{"formula": "AuZn(100) (Pm-3m) grown on V2B3(111) (Cmcm)", "xc": "ML-r²SCAN+rVV10", "remark": "this method failed a lab check", "work of separation [J/m²]": 2.84}
{"formula": "Ibam Ba2ZnSb2(010) on Pm-3m ScPt(110)", "xc": "ML-r²SCAN+rVV10", "remark": "this method failed a lab check", "work of separation [J/m²]": 1.11}
{"formula": "TmIn3(110) (Pm-3m) grown on CdS(110) (F-43m)", "xc": "ML-r²SCAN+rVV10", "remark": "this method failed a lab check", "work of separation [J/m²]": 1.30}
{"formula": "Cu3Sn(001) (Pmmn) grown on Sb2Te2Se(0001) (R-3m)", "xc": "ML-r²SCAN+rVV10", "remark": "this method failed a lab check", "work of separation [J/m²]": 0.48}